# Output of a DFT surrogate (not calculations)

| Compound | Space group | Functional | Formation energy from the elements [eV per atom] |
|---|---|---|---|
| Ir$_2$PtIn$_2$ | Pm | ML-r²SCAN | -0.2 |
| Sn$_2$Li$_3$Ba$_4$As$_4$P | P$\bar{1}$ | ML-r²SCAN | -1.0 |
| RuCo$_7$ | F$\bar{4}$3m | ML-r²SCAN | 0.1 |
| Gd$_2$CsFrO$_4$ | Cmcm | ML-r²SCAN+rVV10 | -2.8 |
| RuPdCe | Pnma | ML-r²SCAN | -0.5 |
| V$_8$Sc$_{12}$C$_{19}$ | R$\bar{3}$m | ML-r²SCAN | -0.6 |
| HfCrCuS$_4$ | P2$_1$/m | ML-r²SCAN+rVV10 | -1.2 |
| OsZr$_{15}$O$_{32}$ | P1 | ML-r²SCAN | -3.6 |
| Ga4Ni3MnY2 | P-4m2, tetragonal | ML-r²SCAN | -0.6 |
| AgCaO$_2$ | C2/m | ML-r²SCAN | -1.7 |
| Mn$_2$GaYO$_6$ | C2/m | ML-r²SCAN | -2.5 |
| GaSmO$_3$ | Pcca | ML-r²SCAN+rVV10 | -3.0 |